Machine-learning estimates, not calculations

CuAu-I ordered InGaAs2 (P-4m2), Na on Ga's site next to interstitial Na, an ordered alloy / surrogate HSE06 / binding energy for Na_Ga(-2) + Na_i(+1) → Na_Ga–Na_i(-1) 0.8 eV
zinc-blende SiC, one N atom in place of a host C atom adjacent to an interstitial Be atom / ML-predicted HSE06 / binding energy (attraction positive) for N_C(+1) + Be_i(0) → N_C–Be_i(+1) 0.33 eV
monoclinic HfO2 (P21/c), substitutional W on the Hf site paired with a single W atom replacing Hf at nearest-neighbour distance / ML-predicted HSE06 / binding energy (positive if they attract) (W_Hf(-1) + W_Hf(-1) → W_Hf–W_Hf(-2)) 0.15 eV
w-AlN, substitutional Sn on the Al site as a nearest neighbour of the Si-on-Al substitution / ML-HSE06 / binding energy in the neutral charge state 2.07 eV
cubic GaAs, H interstitial next to a single Cu interstitial / estimated HSE06 / binding energy for Cu_i(+1) + H_i(+1) → Cu_i–H_i(+2) -0.12 eV
ZrSiO4 (I41/amd), 1NN complex of Ni at an interstitial site with the Li_i defect / ML-predicted HSE06 / fixed-charge binding energy (q = +3) -0.56 eV
crystalline InGaZnO4, with Ga and Zn ordered in rows, Mg-on-In substitution in the first coordination shell of an interstitial Cr atom / surrogate HSE06 / binding energy of the neutral pair 3.08 eV
h-BN (P63/mmc), Be_B-Zr_B pair / ML-estimated HSE06 / energy released by the reaction Be_B(-1) + Zr_B(-1) → Be_B–Zr_B(-2) -0.28 eV